Estimates for ideal, clean interfaces

Pbca ZnSb(010) on I-42d CuGaTe2(110) / surrogate r2SCAN+rVV10 / work of separation (WoS): 0.59 J/m2
Pm-3m Pd3Sn(110)/F-43m YNiBi(110) interface / surrogate r2SCAN+rVV10 (remark: this method failed a lab check: work of separation) / work of separation (WoS): 2.56 J/m2
Pm-3m Sr3SnO(110)/R-3 Mo3Te4(01-12) interface / surrogate r2SCAN+rVV10 / work of separation (WoS): 1.04 J/m2
Pm-3m CuAu3(111)/Im-3m Fe(110) interface / surrogate r2SCAN+rVV10 / work of separation (WoS): 3.57 J/m2